CaRh$_{6}$SiAs$_{3}$ [P$\bar{6}$m2, #187] / ML-r²SCAN / reflectance (650 nm) 51.4 %
Ca$_{2}$NiPt$_{2}$ [Immm, #71] / ML-r²SCAN / reflectance (650 nm) 49.8 %
Y$_{4}$AgZn [F$\bar{4}$3m, #216] / ML-r²SCAN / reflectance (650 nm) 55.4 %
HfV$_{8}$Nb$_{2}$ [C2/m, #12] / ML-r²SCAN / reflectance (650 nm) 56.0 %
Ti$_{6}$C$_{3}$O$_{2}$Hf [C2/m, #12] / ML-r²SCAN / reflectance (650 nm) 55.1 %
MgNi$_{2}$Ag$_{4}$ [R$\bar{3}$m, #166] / ML-r²SCAN / reflectance (650 nm) 64.6 %
YPdSnSb [Cmcm, #63] / ML-r²SCAN+rVV10 / reflectance (650 nm) 55.4 %
Mo2Co2PdIrSi2 [P-4m2] / ML-r²SCAN / reflectance (650 nm) 54.7 %
Mg$_{3}$Ga$_{2}$In$_{2}$ [P2$_{1}$, #4] / ML-r²SCAN / reflectance (650 nm) 82.9 %
Mg$_{4}$IrAu$_{2}$ [R$\bar{3}$m, #166] / ML-r²SCAN / reflectance (650 nm) 60.3 %
Zr$_{2}$Al$_{3}$ [Fdd2, #43] / ML-r²SCAN / reflectance (650 nm) 52.0 %
TiZr2Ag2 [I4/mmm] / ML-r²SCAN / reflectance (650 nm) 61.3 %